Machine-learning estimates, not calculations

compound  functional  remark  work of separation [J/m2]
P63/mmc NiAs(10-10) grown on F-43m ZnTe(110)  ML-predicted r2SCAN+rVV10  this method failed a lab check: work of separation  0.5
I-4 Ni3P(110) on Pm-3m ScPd3(100)  ML-predicted r2SCAN+rVV10  -  3.3
Fm-3m Au(100) grown on I4/mmm Ba4Sb2O(001)  ML-predicted r2SCAN+rVV10  this method failed a lab check: work of separation  1.2
Pm-3m TiRu(100) grown on Cmcm ZrSi2(010)  ML-predicted r2SCAN+rVV10  -  5.1
N-ended Ti3AlN(001)–Zn(0001) interface  ML-predicted r2SCAN+rVV10  this method has passed no lab check, and failed one on pairs that react  1.9
Pnma SrRuO3(010) on P63/mmc Os(10-10)  ML-predicted r2SCAN+rVV10  -  4
Pm-3n Nb3Au(110) grown on Fm-3m K2Se(110)  ML-predicted r2SCAN+rVV10  this method failed a lab check: work of separation  1.2
OsO2(110)–Sc(0001) interface  ML-predicted r2SCAN+rVV10  this method has passed no lab check, and failed one on pairs that react  5.6